Formula & Space group & Method & Estimated band gap E$_{g}$ [eV] \\
\hline
SrAl$_{2}$SiO$_{6}$ & Pnma, no. 62 & ML-DD-RSH-CAM & 8.75 \\
Rb$_{7}$Au$_{3}$S$_{2}$ & I4/mmm, no. 139 & ML-G0W0 with spin-orbit coupling & 2.69 \\
SrZnF4 & I41/a & ML-PBE0 & 8.52 \\
V$_{4}$AuInC$_{2}$ & P$\bar{6}$m2, no. 187 & ML-HSE06 & 0.00 \\
CsGaP$_{2}$Se$_{7}$ & C2, no. 5 & ML-HSE06 & 2.28 \\
Sr$_{9}$Am$_{3}$PaMn$_{7}$O$_{27}$ & Amm2, no. 38 & ML-HSE06 & 0.00 \\
Hf$_{2}$Os$_{4}$InSb & P4/mmm, no. 123 & ML-HSE06 & 0.55 \\
Sr$_{3}$PtO$_{7}$ & Pm, no. 6 & ML-HSE06 & 0.98 \\
CsRbLi$_{4}$Se$_{2}$S & P4/nmm, no. 129 & ML-HSEsol & 3.42 \\
C$_{9}$H$_{13}$I$_{2}$N$_{3}$O & P$\bar{1}$, no. 2 & ML-HSE06 & 2.92 \\
Bi$_{3}$Cd$_{5}$O$_{12}$ & R$\bar{3}$, no. 148 & ML-HSE06 & 0.00 \\
PbSi & P$\bar{6}$2m, no. 189 & ML-HSE06 & 0.00 \\
Na6O(SO4)2 & Fm-3m & ML-HSE06 & 4.45 \\
SeO$_{3}$ & P4/nmm, no. 129 & ML-DD-r2SCANH with spin-orbit coupling & 3.43 \\
Fr$_{6}$CdS$_{4}$ & P6$_{3}$mc, no. 186 & ML-HSE06 & 2.31 \\
Ti$_{2}$H$_{2}$SCl$_{2}$O & P2, no. 3 & ML-HSE06 & 2.12 \\